Compound, Space group, Case, Theory, Lattice thermal conductivity [W/(m K)]
Sr6BiSc(BO3)6, R-3, at 300 K, ML-r²SCAN+U, 1.35
BaIn2Te4, P4/nbm, at 300 K, ML-r²SCAN+rVV10, 1.64
Co3Se4Ta, P-43m, at 300 K, ML-r²SCAN, 5.0
NaRbS, P4/nmm, at 300 K, ML-r²SCAN+rVV10, 2.09
Sc2Mo3O12, Pba2, at 300 K, ML-r²SCAN, 1.13
Na2S9TeW4, P21/c, at 300 K, ML-r²SCAN+rVV10, 3.39
AgAsTeO6, P-31c, at 300 K, ML-r²SCAN, 4.9
AsInO9P2, Pnnm, at 300 K, ML-r²SCAN, 2.41